compound	symmetry	method	result
tetragonal Al3K4B21H30	I4mm, #107	ML-r2SCAN	optical permittivity ε_opt 2.72
orthorhombic strontium titanium oxide (SrTi2O5)	Cmmm, #65	ML-HSE06	optical permittivity ε_opt 4.95
Cd8Se7O	P2221	ML-HSEsol	optical permittivity ε_opt 6.09
monoclinic AuBO3	C2/c, #15	ML-HSE06	optical permittivity ε_opt 4.59
monoclinic ZnSr2O2Cl2	C2/m, #12	ML-HSEsol	optical permittivity ε_opt 3.11
cubic C3B4	I-43d, #220	ML-r2SCAN	r2SCAN high-frequency relative permittivity 9.6
triclinic Mn7Sb10O18Br8	P-1, #2	ML-r2SCAN+U and HSE06	optical permittivity ε_opt 4.16
Gd2W2O7	I41/a	ML-HSE06	optical permittivity ε_opt 5.88
orthorhombic Sr4Si2PtBr2O9	Pnma, #62	ML-HSE06	optical permittivity ε_opt 3.17
triclinic strontium titanium oxide (Sr3Ti4O11)	P-1, #2	ML-HSE06	optical permittivity ε_opt 4.07
monoclinic lanthanum disulfide	P21/c, #14	ML-r2SCAN and r2SCAN+rVV10	optical permittivity ε_opt 7.87
tetragonal tristrontium aluminate	I4/mmm, #139	ML-r2SCANh	optical permittivity ε_opt 3.31